Compound, Space group, Functional, Bulk modulus [GPa]
Sc5Si3N, P6_3/mcm, ML-DFT-PBEsol, 107
Ni6MnGe, P4/mmm, ML-DFT (r2SCAN), 197
Pt4W3Sm2, P2_1/c, ML-DFT (r2SCAN), 197
IrPdO4, P1, ML-DFT (r2SCAN), 204
InCdLa2, Pmna, ML-DFT (r2SCAN), 47.0
NbZr3, Fm-3m, ML-r2SCAN+rVV10, 109
Hf6ZnCu2Pt3, P-1, ML-DFT (r2SCAN), 155
Co2Hf3LiN, Fd-3m, ML-DFT-PBEsol, 170
GaTaHfC, P6_3mc, ML-DFT (r2SCAN), 179
Ba8As5, R3m, ML-r2SCAN+rVV10, 22.0
cubic MoZnSr2O6, -, ML-DFT (r2SCAN), 151
VThN3, Pm-3m, ML-DFT (r2SCAN), 256
MnInP2O8, P-1, ML-r2SCAN+U, 86
ZrO4N, Amm2, ML-r2SCAN+rVV10, 71
Ba3Fe2Sn13Ru2, C2/m, ML-DFT (r2SCAN), 55
W3Mn2SrO12, P3, ML-r2SCAN+U, 88
MgGe3, Pm-3m, ML-DFT (r2SCAN), 68
In4Ag2Se7, P2_1, ML-DFT (r2SCAN), 33.0
Li12O4BrCl3, Im-3m, ML-DFT (r2SCAN), 53
In5Pd6Ca3, Immm, ML-DFT (r2SCAN), 83
Mo6SbCl17, C2, ML-r2SCAN+U+rVV10, 14.8
IrCoCuO6, P31c, ML-r2SCAN+U, 175
Ba6HfSn2O14, R-3m, ML-DFT (r2SCAN), 98
Mg3Tm2Ho2, R-3m, ML-DFT (r2SCAN), 43.0